Surrogate-model predictions

[surrogate r²SCAN+rVV10] P63/mmc Mo2GaC(10-10)/Pm-3m FeRh(110): work of separation = 3.02 J/m²
[surrogate r²SCAN+rVV10] P-62m Pd2Si(11-21)/P63/mmc Ta2GaC(0001): work of separation = 4.27 J/m²
[surrogate r²SCAN+rVV10] Mo(110)/scheelite-structured CaMoO4(001) (remark: this method failed a lab check: a work of adhesion's change between two substrates): work of separation = 1.75 J/m²
[surrogate r²SCAN+rVV10] I4/mmm Hf3Te2(001)/Cmcm HfSi2(010): work of separation = 1.66 J/m²
[surrogate r²SCAN+rVV10] P4/mbm Nb3B2(111)/Fm-3m Pt(100): work of separation = 5.69 J/m²
[surrogate r²SCAN+rVV10] I4/mmm MoSi2(101) on P21/m HfS3(001) (remark: this method failed a lab check: work of separation): work of separation = 0.77 J/m²
[surrogate r²SCAN+rVV10] P63/mmc Hf(0001)/R-3m Bi4Se3(0001): work of separation = 2.99 J/m²
[surrogate r²SCAN+rVV10] P-3m1 Ge2Sb2Te5(0001)/P-3m1 SnS2(0001): work of separation = 0.25 J/m²
[surrogate r²SCAN+rVV10] Fd-3m LaRh2(111)/I41/amd NbBO4(100) (remark: this method failed a lab check: work of separation): work of separation = 1.78 J/m²
[surrogate r²SCAN+rVV10] Pnma ZrPtGe(100)/R-3 BiI3(01-12) (remark: this method failed a lab check: work of separation): work of separation = 2.32 J/m²
[surrogate r²SCAN+rVV10] C2/c Ta2O5(110)/Pnma BaH2(001): work of separation = 1.56 J/m²
[surrogate r²SCAN+rVV10] I4/mcm Co2B(211)/Cmcm NiB(111): work of separation = 4.37 J/m²
[surrogate r²SCAN+rVV10] Sr(111) on HfO2(001) (baddeleyite structure) (remark: this method failed a lab check: a work of adhesion's change between two substrates): work of separation = 1.5 J/m²
[surrogate r²SCAN+rVV10] R-3c Al2O3(0001) on R-3m RbYS2(0001): work of separation = 0.44 J/m²
[surrogate r²SCAN+rVV10] Pm-3m YbIn(100)/Pm-3m ThTe(110): work of separation = 1.67 J/m²
[surrogate r²SCAN+rVV10] Im-3m Mo(110) on Pm-3m TbZn(110): work of separation = 3.49 J/m²
[surrogate r²SCAN+rVV10] Fm-3m Ir(111)/P63/mmc ZrNi3(0001): work of separation = 5.46 J/m²
[surrogate r²SCAN+rVV10] P63/mmc Pt2B(10-10)/P63/mmc NiAs(10-11): work of separation = 2.48 J/m²
[surrogate r²SCAN+rVV10] Pm-3m SrMg(111)/Pnnm OsP2(001) (remark: this method failed a lab check: work of separation): work of separation = 2.82 J/m²
[surrogate r²SCAN+rVV10] Fm-3m HgF2(111)/R-3m TlBiTe2(0001): work of separation = 0.62 J/m²
[surrogate r²SCAN+rVV10] P63/mmc Mg(10-10)/C2/m Nb2Se(100): work of separation = 1.5 J/m²
[surrogate r²SCAN+rVV10] Pm-3m YAg(111)/Pm-3m HoHg(100): work of separation = 2.46 J/m²
[surrogate r²SCAN+rVV10] P-6m2 MoP(10-10)/P-62m TaN(11-20): work of separation = 1.29 J/m²
[surrogate r²SCAN+rVV10] P4/mmm NbIr(110)/P-6m2 TaN(10-11): work of separation = 5.34 J/m²
[surrogate r²SCAN+rVV10] P63/m Si3N4(10-10)/P42/mnm MgF2(100): work of separation = 0.9 J/m²
[surrogate r²SCAN+rVV10] P-3m1 SrMg2Bi2(0001)/Fm-3m CsF(110): work of separation = 0.77 J/m²
[surrogate r²SCAN+rVV10] P21/c MoO2(10-1) on Pm-3m ScPd3(110): work of separation = 1.89 J/m²
[surrogate r²SCAN+rVV10] Fm-3m Ir(111)/Pnnm CaCl2(010) (remark: this method failed a lab check: work of separation): work of separation = 0.71 J/m²
[surrogate r²SCAN+rVV10] Pm-3m TbHg(100)/R-3m BaGeF6(10-10) (remark: this method failed a lab check: work of separation): work of separation = 2.8 J/m²
[surrogate r²SCAN+rVV10] Fd-3m LaPt2(111) on P4/mmm TaRu(110): work of separation = 3.57 J/m²
[surrogate r²SCAN+rVV10] C2/m Sb2AsS2(20-1)/Pnma La2TiO5(100): work of separation = 0.81 J/m²
[surrogate r²SCAN+rVV10] Pnma Sr3GeO(100) on P-3m1 La2O2Se(0001): work of separation = 0.62 J/m²